Surrogate-model predictions for known or invented materials

tilasite (CaMg(AsO4)F), point defect Li_{Mg}, in the growth that favours it most by ML-r2SCAN with HSE06 band edges (remark: further charges may be stable) => formation energy with Fermi level in mid gap 0.5 eV
monoclinic Ag2In2TeSe3 (space group C2, No. 5), point defect Mg_{In}, in the growth that favours it most by ML-r2SCAN+rVV10 with HSE06 band edges (remark: further charges may be stable) => formation energy with Fermi level in mid gap 0.7 eV
rhombohedral Sb2Se2Te (space group R3m, No. 160), point defect Vac_{Te}, in the growth that favours it most by ML-r2SCAN+rVV10 with HSE06 band edges (remark: further charges may be stable) => formation energy with Fermi level in mid gap 1.0 eV
hexagonal Cu4SnGeO8 (space group P6_3mc, No. 186), point defect Ge_{i}, in the growth that favours it most by ML-r2SCAN with HSE06 band edges (remark: further charges may be stable) => formation energy with Fermi level in mid gap 2.9 eV
GaP (space group F-43m), Y on Ga's site, in the growth that favours it most by ML-r2SCAN with HSE06 band edges (remark: further charges may be stable) => formation energy with Fermi level in mid gap 2.5 eV
monoclinic Rb2CO3 (space group P2_1/c, No. 14), point defect H_{i} by an ML model of the study of a defect (r2SCAN, against HSE06's band edges) (remark: further charges may be stable) => defect's formation energy in mid-gap, under the growth that favours it 1.5 eV
monoclinic BaCaS2 (space group C2/m, No. 12), point defect Vac_{Ca}, in the growth that favours it most by ML-r2SCAN+rVV10 with HSE06 band edges (remark: further charges may be stable) => formation energy with Fermi level in mid gap 1.4 eV
tetragonal Ag2BeSnSe4 (space group I-4, No. 82), point defect F_{Se}, in the growth that favours it most by ML-r2SCAN+rVV10 with HSE06 band edges (remark: further charges may be stable) => formation energy with Fermi level in mid gap 2.0 eV
Y4Al2O9 (space group P21/c), Er on Y's site, in the growth that favours it most by ML-r2SCAN with HSE06 band edges (remark: further charges may be stable) => formation energy with Fermi level in mid gap 0.1 eV
rhombohedral GeC (space group R3m, No. 160), point defect C_{Ge}, in the growth that favours it most by ML-r2SCAN with HSE06 band edges (remark: further charges may be stable) => formation energy with Fermi level in mid gap 3.1 eV
cubic La3Ga5O12 (space group Ia-3d, No. 230), point defect Ta_{Ga} by an ML model of the study of a defect (r2SCAN, against HSE06's band edges) (remark: further charges may be stable) => defect's formation energy in mid-gap, under the growth that favours it -1.5 eV
PaSbO5 (space group C2/c), interstitial Pa, in the growth that favours it most by ML-r2SCAN+rVV10 with HSE06 band edges (remark: further charges may be stable) => formation energy with Fermi level in mid gap 3.7 eV
monoclinic Ba2Si3O8 (space group P2_1, No. 4), point defect I_{O}, in the growth that favours it most by ML-r2SCAN with HSE06 band edges (remark: further charges may be stable) => formation energy with Fermi level in mid gap 2.4 eV
Cu2ZnSiSe2S2 (space group C2), Co on Zn's site, in the growth that favours it most by ML-r2SCAN with HSE06 band edges (remark: further charges may be stable) => formation energy with Fermi level in mid gap 0.3 eV
orthorhombic PrGaO3, point defect Pr_{Ga}, in the growth that favours it most by ML-r2SCAN with HSE06 band edges (remark: further charges may be stable) => formation energy with Fermi level in mid gap 3.4 eV
monoclinic HfS3 (space group P2_1/m, No. 11), point defect N_{S}, in the growth that favours it most by ML-r2SCAN+rVV10 with HSE06 band edges (remark: further charges may be stable) => formation energy with Fermi level in mid gap 2.6 eV
rhombohedral Mg4TeS3 (space group R3m, No. 160), point defect Vac_{Te}, in the growth that favours it most by ML-r2SCAN+rVV10 with HSE06 band edges (remark: further charges may be stable) => formation energy with Fermi level in mid gap 0.7 eV
orthorhombic Sr5Sn2As6 (space group Pbam, No. 55), point defect Vac_{Sr}, in the growth that favours it most by ML-r2SCAN with HSE06 band edges (remark: further charges may be stable) => formation energy with Fermi level in mid gap 1.6 eV
cubic LaY3O6 (space group Ia-3, No. 206), point defect C_{i} by an ML model of the study of a defect (r2SCAN, against HSE06's band edges, with one trapped carrier's self-interaction removed) (remark: further charges may be stable) => defect's formation energy in mid-gap, under the growth that favours it 4.1 eV
cubic Cd3BeSe4 (space group P-43m, No. 215), point defect Yb_{Cd}, in the growth that favours it most by ML-r2SCAN+rVV10 with HSE06 band edges (remark: further charges may be stable) => formation energy with Fermi level in mid gap 0.8 eV
orthorhombic Sc2SeS2 (space group Immm, No. 71), point defect N_{Se}, in the growth that favours it most by ML-r2SCAN with HSE06 band edges (remark: further charges may be stable) => formation energy with Fermi level in mid gap 2.3 eV
tetragonal MgIn2SiAs4 (space group I-42m, No. 121), point defect Vac_{Mg}, in the growth that favours it most by ML-r2SCAN+rVV10 with HSE06 band edges (remark: further charges may be stable) => formation energy with Fermi level in mid gap 1.8 eV
monoclinic NbON (space group P2_1/c, No. 14), point defect H_{i}, in the growth that favours it most by ML-r2SCAN with HSE06 band edges (remark: further charges may be stable) => formation energy with Fermi level in mid gap 0.5 eV
melilite-type Sr2MgGe2O7, point defect Li_{Sr}, in the growth that favours it most by ML-r2SCAN with HSE06 band edges (remark: further charges may be stable) => formation energy with Fermi level in mid gap 1.3 eV